Within ML-r2SCAN meta-GGA, amorphous Y57Si32C11 oxynitride with 31% N (remark: a learned potential made the glass) is found to have a formation energy of -2.79 eV/atom.
Within ML-r2SCAN meta-GGA, a-Si–Sc–O (21.7 at.% Si, 13.9 at.% Sc and 64.3 at.% O) (remark: a learned potential made the glass) is found to have a formation energy of -3.18 eV/atom.
a-GeSbSe (atomic ratio Ge:Sb:Se = 32:15:53) was studied in ML-r²SCAN+D3 (remark: a learned potential made the glass), where its formation energy equals -0.13 eV/atom.
a-Ta–Si–Sr–O–N (15.6 at.% Ta, 13.1 at.% Si, 6.7 at.% Sr, 49.7 at.% O and 14.8 at.% N) was studied in ML-r2SCAN meta-GGA (remark: a learned potential made the glass), where its formation energy equals -2.54 eV/atom.
amorphous Si74Al21La5 oxynitride with 14% N was studied in ML-r2SCAN meta-GGA (remark: a learned potential made the glass), where its formation energy equals -2.68 eV/atom.
a-Te–Sc–O (30.5 at.% Te, 3.4 at.% Sc and 66.1 at.% O) was studied in ML-r2SCAN meta-GGA (remark: a learned potential made the glass), where its formation energy equals -1.60 eV/atom.
a-Sc–Ga–Sr–O (18.9 at.% Sc, 16.5 at.% Ga, 5.8 at.% Sr and 58.8 at.% O) was studied in ML-r2SCAN meta-GGA (remark: a learned potential made the glass), where its formation energy equals -2.97 eV/atom.
Within ML-r2SCAN meta-GGA, a-Y–Ta–Si–O (17.1 at.% Y, 12.3 at.% Ta, 4.8 at.% Si and 65.9 at.% O) (remark: a learned potential made the glass) is found to have a formation energy of -3.35 eV/atom.
a-Si–Mg–O–N (30.8 at.% Si, 6.3 at.% Mg, 52.8 at.% O and 10.1 at.% N) was studied in ML-r2SCAN meta-GGA (remark: a learned potential made the glass), where its formation energy equals -2.56 eV/atom.
Within ML-r2SCAN meta-GGA, a-La–Si–Ti–O–N (26.4 at.% La, 11.8 at.% Si, 1.2 at.% Ti, 50.3 at.% O and 10.3 at.% N) (remark: a learned potential made the glass) is found to have a formation energy of -3.10 eV/atom.
a-Si–Sr–O (28.6 at.% Si, 7.1 at.% Sr and 64.3 at.% O) was studied in ML-r2SCAN meta-GGA (remark: a learned potential made the glass), where its formation energy equals -3.00 eV/atom.
Within ML-r²SCAN+D3, a-SiAsTeSe (atomic ratio Si:As:Te:Se = 9:39:41:11) (remark: a learned potential made the glass) is found to have a formation energy of 0.06 eV/atom.
Within ML-r2SCAN meta-GGA, amorphous Si56Hf42Al2 oxide (remark: a learned potential made the glass) is found to have a formation energy of -3.04 eV/atom.
a-GeSbSe (atomic ratio Ge:Sb:Se = 36:7:57) was studied in ML-r²SCAN+D3 (remark: a learned potential made the glass), where its formation energy equals -0.16 eV/atom.
Within ML-r²SCAN+D3, amorphous Ge28Si15As6Te45Se6 (remark: a learned potential made the glass) is found to have a formation energy of 0.04 eV/atom.
Within ML-r²SCAN+D3, a-SiSbTeSe (atomic ratio Si:Sb:Te:Se = 4:15:6:75) (remark: a learned potential made the glass) is found to have a formation energy of -0.05 eV/atom.